# Estimates from a network trained on simulations (not simulated directly)

Within ML-r2SCAN, a neutral vacant nitrogen site (Va_N) in La4Ce3YN8 [R-3m, #166] (N-rich) is found to have an E_f of 3.3 eV.
Within ML-r2SCAN+rVV10, P63/mmc C(0001) on R3m InSe(0001) (remark: this method failed a lab check) is found to have a work of separation W_sep of 0.3 J m⁻².
Within ML-r2SCAN+rVV10 with HSE06 band edges, selenium incorporated on the tellurium sublattice (Se_Te) in AcBi3Te6 [P2_1/m, #11] (in the growth that favours it most) (remark: further charges may be stable) is found to have a formation energy ΔE_f with the Fermi level at the center of the bandgap of 0.1 eV.
La3Cr on amorphous ZrO2 was studied in ML-r2SCAN (remark: a learned potential made the glass; this method failed a lab check), where its effective work function (EWF) equals 3.6 eV.
Within ML-r2SCAN with HSE06 band edges, the Pt2Ga3/GaN(10-10) interface (remark: this method failed a lab check) is found to have a barrier height Φ_Bn of 1.2 eV.
the GaSe(0001) (P6_3/mmc)/TiP2S6(110) (Fdd2) interface was studied in ML-r2SCAN+rVV10 with HSE06 band edges, where its barrier height for holes going from GaSe to TiP2S6 equals 1.6 eV.
Ca5CePd6 [Cmmm, #65] was studied in ML-r2SCAN, where its formation energy equals -0.7 eV atom⁻¹.
amorphous Se69Ge17Sb14 was studied in ML-r2SCAN+D3 (remark: a learned potential made the glass), where its energy of formation (E_form) equals -0.2 eV atom⁻¹.
Within ML-r2SCAN, Zr16TaTi3Ru20 [R-3m] is found to have a bulk modulus K of 203 GPa.
Phosphorus in an interstitial position (P_i) in TiO(OH) [Pnma, #62] was studied in an ML model of the study of a defect (r2SCAN, against HSE06's band edges, with one trapped carrier's self-interaction removed) (remark: further charges may be stable), where its defect formation enthalpy at mid-gap E_F under the growth conditions most favourable to the defect equals 5.5 eV.
amorphous Hf0.59Al0.41O0.54N0.84 was studied in ML-r2SCAN with HSE06's shift (remark: a learned potential made the glass; this method failed a lab check), where its predicted Tauc band gap equals 3.4 eV.
Within ML-r2SCAN, a neutral Mg vacancy in Ba5MgInIrPt2 [P-1] (Mg-rich) is found to have an E_f of 1.3 eV.
MgNiP2S6 [P21] was studied in ML-r2SCAN and r2SCAN+rVV10, where its ε_s equals 9.
the TaPd3/β-Ga2O3(100) interface was studied in ML-r2SCAN, where its specific interfacial energy equals 0.9 J m⁻².
Within ML-r2SCAN, the Pt7Cu/3C-SiC(110) interface is found to have a specific interfacial energy of 0.1 J m⁻².
a NiSi(111) (Pnma)/MgTiO3(01-12) (R-3) Schottky contact was studied in ML-r2SCAN+rVV10 with HSE06 band edges (remark: this method failed a lab check), where its barrier height Φ_Bn equals 1.3 eV.
Within an ML model of a dielectric-dependent hybrid with spin–orbit coupling, the interface of SrGeO3 with KNbxSb1−xO3 (x = 0.5), coherently strained to (001)-oriented SrTiO3 (remark: this method failed a lab check) is found to have a barrier height for electrons going from SrGeO3 to KNb0.5Sb0.5O3 of 2.2 eV.
Within ML-r2SCAN, the PtAg3 (10-11) surface [P6_3/mmc, #194] is found to have a surface energy per unit area of 1.2 J m⁻².
GdSi2 on diamond(001) was studied in ML-r2SCAN, where its specific interfacial energy equals 3.5 J m⁻².
Within ML-r2SCAN, a neutral vacant uranium site (Va_U) in Na4UO5 [I4/m, #87] (U-rich) is found to have an E_f of 15.3 eV.
CsMnTiBr6 [C2, #5] was studied in ML-HSE06, where its predicted energy band gap equals 2.5 eV.
Within ML-r2SCAN with HSE06's shift, amorphous Ge63Hf8P5S24 (remark: a learned potential made the glass; this method failed a lab check) is found to have a predicted Tauc band gap of 0.7 eV.
The (001) surface of Ag7MgAl7ReF32 [P1] was studied in ML-r2SCAN, where its surface energy per unit area equals 0.4 J m⁻².
amorphous Se42Si33Te25 was studied in ML-r2SCAN+rVV10 (remark: a learned potential made the glass), where its dens. equals 3.7 g cm⁻³.
La2Cu4Zn3Ga [P-4m2, #115] was studied in ML-r2SCAN, where its plasma energy equals 4.3 eV.
Within ML-r2SCAN, SnPdF4 [C2/c, #15] is found to have a formation energy of -2.0 eV atom⁻¹.
In0.25Al0.75As0.5625Sb0.4375/Al0.25Ga0.75As on GaP0.25Sb0.75(110) was studied in ML-HSE06 with spin–orbit coupling (remark: this method failed a lab check), where its barrier height for holes going from In0.25Al0.75As0.5625Sb0.4375 to Al0.25Ga0.75As equals 0.0 eV.
BaY2S4 [Cc, #9] was studied in ML-r2SCAN, where its modulus of rigidity equals 33 GPa.
amorphous La2O3-Ta2O5-PbO (molar ratio 49.6:27.4:23) was studied in ML-r2SCAN with HSE06's shift (remark: a learned potential made the glass; this method failed a lab check), where its predicted Tauc band gap equals 4.2 eV.
Within ML-r2SCAN+rVV10, amorphous B64Si27Ge9 oxide (remark: a learned potential made the glass) is found to have a formation energy relative to the pure elements of -2.6 eV atom⁻¹.
Within ML-r2SCAN+rVV10, K2RbHF2 [I4/m, #87] is found to have a hole effective mass of 4 m0.
Within ML-r2SCAN+rVV10 with HSE06 band edges, Im-3m Ta(111) on P-62m SrP(10-10) (remark: this method failed a lab check) is found to have a barrier height Φ_Bn of 0.2 eV.